- monolayer MoSSe (S side down) on Cd(10-10): ML-r2SCAN+rVV10 with HSE06 band edges (remark: this method failed a lab check) electron barrier 0.3 eV